Learned estimates of DFT results for known or invented materials (not simulated directly)

ML-DFT (PBEsol) predicts that Ca₅Fe₂B₆ (space group R3̄m) has a bulk resistivity at room temperature of 43.1 uOhm cm.
ML-DFT (r2SCAN) gives ZrNi₂Zn₅ (space group I4/mmm) a bulk resistivity at room temperature of 21.4 uOhm cm.
ML-DFT (r2SCAN) gives SrTi₈SnRh₂ (space group Cm) a bulk resistivity at room temperature of 103 uOhm cm.
ML-DFT (r2SCAN) predicts that LaHf₂Sc₃B₁₂ (space group Imm2) has a bulk resistivity at room temperature of 12.2 uOhm cm.
ML-DFT (r2SCAN) predicts that Li₂PtH₂ (space group I4/mmm) has a bulk resistivity at room temperature of 11.8 uOhm cm.
ML-DFT (r2SCAN) predicts that Sc₃InN (space group Pm3̄m) has a bulk resistivity at room temperature of 21.0 uOhm cm.
ML-DFT (r2SCAN) predicts that Mg₁₈Al₃Ni₄Sn₇ (space group P6₃/mmc) has a bulk resistivity at room temperature of 41.4 uOhm cm.
ML-PBEsol with spin–orbit coupling predicts that Ni₅Pt (space group P6̄2m) has a bulk resistivity at room temperature of 5.7 uOhm cm.